CsCaAuI4 (P21/m) was studied in ML-r2SCAN+rVV10, where its effective hole mass equals 1.04 m0. Ba4LaSiSbO10 (Pnma) was studied in ML-r²SCAN, where its effective hole mass equals 4.5 m0. Li2BaP2O7 (C2/c) was studied in ML-r²SCAN, where its effective hole mass equals 6.8 m0. Within ML-r2SCAN+rVV10, KLi2AcSb2 (P1) is found to have an effective hole mass of 0.56 m0. KAlBP2O8(OH) (P21/c) was studied in ML-r²SCAN, where its effective hole mass equals 9.0 m0. Rb2Na2Sb2O5 (Cm) was studied in ML-r²SCAN, where its effective hole mass equals 3.8 m0. Within ML-r2SCAN+rVV10, Ca3Hf2CdS8 (P-3m1) is found to have an effective hole mass of 1.08 m0. Na6IF5 (C2/m) was studied in ML-r²SCAN, where its effective hole mass equals 3.4 m0. MgCdFe2Te4 (C2) was studied in ML-HSE06 with spin-orbit coupling where it matters, averaged at 300 K, over all directions, where its average effective mass of holes with the HSE06 hybrid functional equals 1.81 m0. Within ML-r2SCAN+rVV10, C28H30O2S2 (P-1) is found to have an effective hole mass of 6.1 m0. Within ML-r2SCAN+rVV10, K3TiSe3 (C2/m) is found to have an effective hole mass of 11.9 m0. ScAsS4 (Cc) was studied in ML-r2SCAN+rVV10, where its effective hole mass equals 1.50 m0. Within ML-r²SCAN, Sr2Li3Mg4IrF19 (Cmm2) is found to have an effective hole mass of 23.4 m0. Within ML-r2SCAN+rVV10, Cs2PtSe12 (P2/m) is found to have an effective hole mass of 1.81 m0. Within ML-r2SCAN+rVV10, SnGeSe3 (P21/c) is found to have an effective hole mass of 0.69 m0. Within ML-r2SCAN+rVV10, LaBrClF (P21) is found to have an effective hole mass of 2.49 m0. W7Ti8O26 (P1) was studied in ML-r2SCAN+U, where its effective hole mass equals 12.8 m0. AgBi2F8 (C2/m) was studied in ML-r²SCAN, where its effective hole mass equals 3.8 m0. LiMgAlIn2Cl10 (C2/c) was studied in ML-r2SCAN+rVV10, where its effective hole mass equals 8.5 m0. Within ML-r2SCAN+rVV10, C12H13ClN2O3 (P3) is found to have an effective hole mass of 10.7 m0. Mg3Nb4O12F2 (R-3m) was studied in ML-r²SCAN, where its effective hole mass equals 3.3 m0. BaCaPBr (R3m) was studied in ML-r2SCAN+rVV10, where its effective hole mass equals 4.1 m0. GaBS3 (Cmc21) was studied in ML-r2SCAN+rVV10, where its effective hole mass equals 1.01 m0. AgTiAsS5 (P1) was studied in ML-r2SCAN+rVV10, where its effective hole mass equals 1.44 m0. Within ML-r2SCAN+rVV10, C6H20F2N2O2 (P-1) is found to have an effective hole mass of 13.1 m0. BaGaPaO5 (C2/c) was studied in ML-r2SCAN+U, where its effective hole mass equals 2.18 m0. Within ML-r2SCAN+U+rVV10, AuTiF6 (C2/m) is found to have an effective hole mass of 13.5 m0. Within ML-r2SCAN+rVV10, C13H13Se3OP (P21212) is found to have an effective hole mass of 6.0 m0. Within ML-r2SCAN+rVV10, CsSb2Cl7 (P-1) is found to have an effective hole mass of 4.7 m0. Within ML-r2SCAN+U, ordered Al0.5Ga0.5F3 (P312) is found to have an effective hole mass of 7.9 m0. YCaB5O10 (P21/c) was studied in ML-r²SCAN, where its effective hole mass equals 11.1 m0. Within ML-r²SCAN, CdGa4P4Te (R3m) is found to have an effective hole mass of 0.49 m0.